Within ML-r²SCAN, Ca3Ge2PbC6O18 (space group P-1, no. 2) is found to have a mean linear CTE at 300 K of 11.3 10⁻⁶/K. Within ML-r²SCAN, quasi-harmonic to first order, WCoB2 (space group I-4m2) is found to have a r²SCAN orientation-averaged coefficient of linear thermal expansion at 300 K of 5.9 10⁻⁶/K. Cd11Sn11Pt2O48 (space group P2/m, no. 10) was studied in ML-r²SCAN+rVV10, where its mean linear CTE at 300 K equals 5.7 10⁻⁶/K. Hf2Ni2Ti4B (space group I4/mmm, no. 139) was studied in ML-r²SCAN, quasi-harmonic to first order, where its r²SCAN orientation-averaged coefficient of linear thermal expansion at 300 K equals 7.4 10⁻⁶/K. Within ML-r²SCAN, quasi-harmonic to first order, Hf6Zr2Ni3 (space group P21/m, no. 11) is found to have a r²SCAN orientation-averaged coefficient of linear thermal expansion at 300 K of 8.2 10⁻⁶/K. Fe4CoGe4 (space group P4332, no. 212) was studied in ML-r²SCAN, where its mean linear CTE at 300 K equals 17.0 10⁻⁶/K. Within ML-r²SCAN, quasi-harmonic to first order, FeTaO4 (space group I41md, no. 109) is found to have a r²SCAN orientation-averaged coefficient of linear thermal expansion at 300 K of 5.2 10⁻⁶/K. Ca8Y2Al3Ga6 (space group R-3c, no. 167) was studied in ML-r²SCAN, quasi-harmonic to first order, where its r²SCAN orientation-averaged coefficient of linear thermal expansion at 300 K equals 15.6 10⁻⁶/K. Within ML-r²SCAN, quasi-harmonic to first order, KSnPS4 (space group P21/c, no. 14) is found to have a r²SCAN orientation-averaged coefficient of linear thermal expansion at 300 K of 28.6 10⁻⁶/K. Within ML-r²SCAN+U, ZnHfF6 (space group R-3, no. 148) is found to have a mean linear CTE at 300 K of 23.3 10⁻⁶/K. Hf2Ho4C5 (space group R-3m, no. 166) was studied in ML-r²SCAN, quasi-harmonic to first order, where its r²SCAN orientation-averaged coefficient of linear thermal expansion at 300 K equals 7.0 10⁻⁶/K. Within ML-r²SCAN, LaCrSn3 (space group P63/mmc, no. 194) is found to have a mean linear CTE at 300 K of 15.9 10⁻⁶/K. AuGeP (space group P213, no. 198) was studied in ML-r²SCAN, where its mean linear CTE at 300 K equals 7.4 10⁻⁶/K. Be2SiO4 (space group Pnnm) was studied in ML-r²SCAN, quasi-harmonic to first order, where its r²SCAN orientation-averaged coefficient of linear thermal expansion at 300 K equals 6.0 10⁻⁶/K. Within ML-r²SCAN, quasi-harmonic to first order, TiB2 (space group P6/mmm, no. 191) is found to have a r²SCAN orientation-averaged coefficient of linear thermal expansion at 300 K of 5.1 10⁻⁶/K. Within ML-r²SCAN, TiGe3WN5 (space group P3m1, no. 156) is found to have a mean linear CTE at 300 K of 7.1 10⁻⁶/K.